Machine-learning estimates, not calculations

* hexagonal TiB<sub>2</sub>(10-12)/orthorhombic CaAg(010) interface: ML-r2SCAN+rVV10 work of separation 2.26 J/m²
* orthorhombic PtSi(101)/tetragonal CoPt(100) interface: ML-r2SCAN+rVV10 work of separation 3.78 J/m²
* orthorhombic ZrGe<sub>2</sub>(021)/orthorhombic Sn<sub>2</sub>S<sub>3</sub>(101) interface: ML-r2SCAN+rVV10 (remark: this method failed a lab check: work of separation) work of separation 0.58 J/m²
* tetragonal BaZrN<sub>2</sub>(001)/cubic RbGeI<sub>3</sub>(100) interface: ML-r2SCAN+rVV10 work of separation 0.34 J/m²
* Zr(0001) on CoSi(001) (FeSi structure): ML-r2SCAN+rVV10 (remark: this method has passed no lab check, and failed one on pairs that react) work of separation 4.27 J/m²
* hexagonal Ti<sub>2</sub>InN(0001)/vacancy-ordered double perovskite Cs<sub>2</sub>ZrCl<sub>6</sub>(111) interface: ML-r2SCAN+rVV10 (remark: this method failed a lab check: work of separation) work of separation 0.53 J/m²
* cubic LaRu<sub>2</sub>(100)/hexagonal Nb<sub>5</sub>N<sub>6</sub>(10-10) interface: ML-r2SCAN+rVV10 work of separation 3.99 J/m²
* CsCl-type YbPd(110)/tetragonal CuGaSe<sub>2</sub>(110) interface: ML-r2SCAN+rVV10 (remark: this method failed a lab check: work of separation) work of separation 1.62 J/m²
* Fm-3m Rh(100) on Ia-3 Lu2O3(100): ML-r2SCAN+rVV10 (remark: this method failed a lab check: work of separation) work of separation 1.59 J/m²
* tetragonal CaMoO<sub>4</sub>(001)/rhombohedral SnSb<sub>2</sub>Te<sub>4</sub>(0001) interface: ML-r2SCAN+rVV10 work of separation 0.26 J/m²
* P21/m Ir4Si5(001) on P63/mmc YCuO2(11-20): ML-r2SCAN+rVV10 (remark: this method failed a lab check: work of separation) work of separation 2.29 J/m²
* P-421c Pd4S(110) on Fd-3m SrPd2(100): ML-r2SCAN+rVV10 work of separation 2.69 J/m²
* Tl(0001) deposited on corundum-structured In<sub>2</sub>O<sub>3</sub>(11−20): ML-r2SCAN+rVV10 (remark: this method failed a lab check: a work of adhesion's change between two substrates) work of separation 0.79 J/m²
* cubic ZnS(110)/trigonal Si<sub>3</sub>N<sub>4</sub>(10-10) interface: ML-r2SCAN+rVV10 work of separation 1.51 J/m²
* Ir(111) deposited on LaGaO<sub>3</sub>(120): ML-r2SCAN+rVV10 (remark: this method failed a lab check: a work of adhesion's change between two substrates) work of separation 1.57 J/m²
* cubic LaRh<sub>2</sub>(100)/tetragonal BaMoO<sub>4</sub>(112) interface: ML-r2SCAN+rVV10 (remark: this method failed a lab check: work of separation) work of separation 1.11 J/m²
* tetragonal CuGaTe<sub>2</sub>(110)/orthorhombic BaSiO<sub>3</sub>(001) interface: ML-r2SCAN+rVV10 work of separation 0.43 J/m²
* P6/mmm NdGa2(10-12) on Fm-3m Al(111): ML-r2SCAN+rVV10 work of separation 1.9 J/m²
* C15 ZrW<sub>2</sub>(110)/hexagonal Zr(0001) interface: ML-r2SCAN+rVV10 work of separation 4.52 J/m²
* tetragonal BaMoO<sub>4</sub>(112)/rhombohedral AlF<sub>3</sub>(01-12) interface: ML-r2SCAN+rVV10 work of separation 1.03 J/m²
* cubic MgPd(100)/cubic ZrOS(100) interface: ML-r2SCAN+rVV10 (remark: this method failed a lab check: work of separation) work of separation 1.64 J/m²
* cubic NbC(100)/tetragonal HfO<sub>2</sub>(101) interface: ML-r2SCAN+rVV10 (remark: this method failed a lab check: work of separation) work of separation 1.46 J/m²
* rock-salt NdTe(100)/bcc W(100) interface: ML-r2SCAN+rVV10 work of separation 2.68 J/m²
* fcc Rh(110)/cubic BP(100) interface: ML-r2SCAN+rVV10 (remark: this method failed a lab check: work of separation) work of separation 5.04 J/m²
* Pm-3m NiAl(110) on Pnma GdScO3(001): ML-r2SCAN+rVV10 (remark: this method failed a lab check: work of separation) work of separation 1.71 J/m²
* P63/mmc V2AlC(0001) on P63/mmc K3P(10-10): ML-r2SCAN+rVV10 (remark: this method failed a lab check: work of separation) work of separation 0.75 J/m²
* orthorhombic FeAl<sub>3</sub>Si<sub>2</sub>(001)/anti-ThCr2Si2-type Gd<sub>2</sub>BiO<sub>2</sub>(001) interface: ML-r2SCAN+rVV10 work of separation 2.28 J/m²
* hexagonal NiAs(10-10)/orthorhombic HfSi(210) interface: ML-r2SCAN+rVV10 work of separation 1.9 J/m²
* P63/mmc TaS2(0001) on P-3c1 Mg4Nb2O9(0001): ML-r2SCAN+rVV10 (remark: this method failed a lab check: work of separation) work of separation 0.64 J/m²
* F-43m GaAs(100) on F-43m SiGe(110): ML-r2SCAN+rVV10 work of separation 2.19 J/m²
* fcc Pt(110)/C49 ZrSi<sub>2</sub>(021) interface: ML-r2SCAN+rVV10 work of separation 4.78 J/m²
* rutile RuO<sub>2</sub>(100)/trigonal Ag<sub>2</sub>F(10-10) interface: ML-r2SCAN+rVV10 work of separation 1.25 J/m²